Estimates, from a fitted model

Columns: ML-estimated lattice thermal conductivity [W/(m K)]; ML-estimated enthalpy of formation [eV/atom]; ML-estimated thermal conductivity [W/mK]
Bi1 Ni1 Zr1 | 4.40 -0.48 12
Bi3 Pt1 Y1 | 1.17 -0.59 7.7
Eu<sub>0.94</sub>Fe<sub>2.4</sub>Ga<sub>1.6</sub>O<sub>12.08</sub> | 3.02 -1.57 3.2
Nb<sub>0.86</sub>NiSn<sub>0.02</sub>Sb<sub>0.98</sub> (F-43m, no. 216) | 4.20 -0.37 7.2
Co3 Mg2 Te2 | 3.65 -0.39 3.8
Au1 P2 Tb1 | 3.84 -0.87 14
Hf<sub>0.6</sub>Mo<sub>1.4</sub>P (P-62m, no. 189) | 8.1 -0.76 13
CuN2 | 6.1 0.54 6.8